Rough figures, taken from calculations and perturbed at random.

The value we adopt for the approximate r2SCAN+rVV10 with HSE06 band edges electron barrier of P-3m1 PtSe2(0001) on P42/mnm TiO2(110) (remark: this method failed a lab check: a barrier's change between two metals on one substrate) is about 0.52 eV.
The table lists the approximate hybrid DFT (HSE06) transition level above valence band (+6/+4) for interstitial N next to interstitial N in monoclinic HfO2 (P21/c) (remark: N_i–N_i(+6) may not be converged) as 0.2 eV.
With the approximate hybrid DFT (HSE06) functional, the energy relative to the main interface site (in place of In, in the interior of InP) for interfacial Be occupying Ga or In lattice sites in the In0.5Ga0.5As/InP(001) heterostructure (at a coverage of 1.43 × 10¹⁴ atoms cm⁻²) works out to about 0.36 eV.
When a N–Ge defect pair (N_O–Ge_Al) in alpha-Al2O3 (R-3c, rhombohedral) is treated with approximate hybrid DFT (HSE06), the transition level below conduction band (+1/0) is about 5.71 eV.
The approximate DFT (r2SCAN) data give the transition level above valence band (-2/-3) for B on Si's site next to Zn on Si's site in diamond cubic Si (Fd-3m) (remark: at or just beyond a band edge in HSE06) as about 1.2 eV.
For the AlAs0.4375Sb0.5625–In0.8125Al0.1875As heterointerface grown on InP(110), approximate HSE06 + spin-orbit coupling gives the hole barrier from the first layer into the second as 0.12 eV.
Question: For an Y–Y defect pair (Y_Zr–Y_Zr) in baddeleyite (ZrO2), what is the binding energy (positive if they attract) (between neutral defects) in approximate hybrid DFT (HSE06)? Answer: about 1.25 eV.
The approximate DFT (r2SCAN) value of the free energy of segregation to grain boundaries for Zr in Ir at 750 K is -0.79 eV.
